# Estimates from a network trained on simulations for known or invented materials

According to an ML model of the study of a defect (r2SCAN+rVV10, against HSE06's band edges), Se on As's site in Ga2PAs (space group P-4m2) (remark: further charges may be stable) has a defect formation enthalpy at mid-gap EF under the growth conditions most favourable to the defect of 0.44 eV.
According to ML-r2SCAN with HSE06 band edges, N on the O site in Zn2WO4(RuO3) (space group No. 4) (under the most favorable growth conditions for the defect) (remark: further charges may be stable) has a defect formation energy at mid-gap of 2.62 eV.
At the ML-r2SCAN+rVV10 with HSE06 band edges level, interstitial Te in Sb6O13(TeO3)2 (space group P63/m) (in the growth that favours it most) (remark: further charges may be stable) shows a defect formation energy at mid-gap of 1.77 eV.
According to ML-r2SCAN+rVV10 with HSE06 band edges, N on the Se site in As2Se2S (space group No. 12) (under the most favorable growth conditions for the defect) (remark: further charges may be stable) has a defect formation energy at mid-gap of 2.24 eV.
According to ML-r2SCAN with HSE06 band edges, La on Ca's site in CaV2O6 (space group C2/m) (in the growth that favours it most) (remark: further charges may be stable) has a defect formation energy at mid-gap of -0.16 eV.
At the ML-r2SCAN with HSE06 band edges level, an interstitial Li atom in CdCN2 (space group No. 166) (under the most favorable growth conditions for the defect) (remark: further charges may be stable) shows a defect formation energy at mid-gap of 0.99 eV.
At the ML model of the study of a defect (r2SCAN, against HSE06's band edges) level, interstitial Zr in BaTi4O9 (space group Pmmn) (remark: further charges may be stable) shows a defect formation enthalpy at mid-gap EF under the growth conditions most favourable to the defect of -2.59 eV.
At the ML-r2SCAN with HSE06 band edges level, O on the P site in YP5 (space group No. 11) (under the most favorable growth conditions for the defect) (remark: further charges may be stable) shows a defect formation energy at mid-gap of 2.31 eV.